These calculated values have been blurred a little, so none is exact

monoclinic HfO2 (space group P21/c, No. 14), fluorine incorporated on the oxygen sublattice neighboring barium incorporated on the hafnium sublattice; approximate HSE06 (remark: the host may rearrange around Ba_Hf–F_O(+2); a lower state of Ba_Hf–F_O(+2) may be missing; the host may rearrange around Ba_Hf–F_O(+1)); transition level above valence band (+2/+1) 0.66 eV
4H-SiC, sulfur incorporated on the carbon sublattice neighboring phosphorus incorporated on the carbon sublattice; approximate HSE06; binding energy (positive if they attract) (between neutral defects) 0.25 eV
α-Al2O3 (space group R-3c), N on O's site next to a vacancy of O; approximate HSE06; binding energy (positive if they attract) (N_O(+2) + v_O(+2) → N_O–v_O(+4)) -0.11 eV